Surrogate-model predictions

Formula	Symmetry	Case	Theory	Result
theta-Al₂O₃	-	substitutional In impurity at the Al site neighboring an interstitial N atom	ML-predicted HSE06	binding energy (positive if they attract) (In_Al(0) + N_i(+2) → In_Al–N_i(+2)) -0.04 eV
4H-SiC	P63mc	Cl on C's site next to interstitial Be	surrogate HSE06	binding energy (positive if they attract) (Cl_C(+2) + Be_i(0) → Cl_C–Be_i(+2)) 0.89 eV